Output of a DFT surrogate for real and hypothetical materials

With ML-r2SCAN meta-GGA, we obtain for Ca4SiSb2 (I-42d, No. 122) an estimated E_gap of 0.76 eV.

Calculations on BaDyLiSe3 (Cmcm, No. 63) with ML-HSE06 hybrid DFT (remark: 4f levels left out) yield an estimated E_gap of 2.37 eV.

Calculations on SnGeS3 (P21/c, No. 14) (temp. 300 K) with ML-r2SCAN+rVV10 yield a phonon thermal conductivity of the isotopically pure crystal of 0.91 W/(m·K).

With ML-r2SCAN with HSE06 band edges, we obtain for Pm replacing Ga in Ag2GaBS4 (I-4, No. 82) (in the growth regime where the defect forms most readily) (remark: further charges may be stable) a ΔHf (EF = E_VBM + Eg/2) of 1.67 eV.

With ML-r2SCAN with hybrid band edges, we obtain for a-Dy2O3/4H-SiC (remark: a learned potential made the glass; this method failed a lab check; 4f levels left out) a conduction band offset (Dy2O3 relative to 4H-SiC) of -0.31 eV.

With ML-HSE06, on the structure from r2SCAN+U, we obtain for Sr2ZnSi2O7 (P-421m, No. 113) an optical permittivity ε_opt of 2.75.

With ML-r2SCAN+U, we obtain for Cr2Ga2NiO9 (C2/m) an estimated E_gap of 0.16 eV.

Calculations on BW2(12-34) (P-3m1, No. 164) with ML-r2SCAN meta-GGA yield a specific surface energy of 3.41 J/m^2.

Calculations on monolayer PtTe2 on Cr(100) with ML-r2SCAN+rVV10 yield an unrelaxed work of separation W_sep of 3.01 J/m^2.

Calculations on Mg6Mn4Pd26Au(120) (Pmn21, No. 31) with ML-r2SCAN meta-GGA yield a work function of 4.54 eV.

With ML-r2SCAN meta-GGA, we obtain for dilute-limit Ag incorporation in Ti (P63/mmc, No. 194) a solution energy E_sol (elemental solute reference) of 0.43 eV.

Calculations on Sn on As's site in SnSi2As3 (C2/m) with ML-HSE06 hybrid DFT (remark: further charges may be stable) yield a (+/0) level relative to the valence band maximum of 0.01 eV.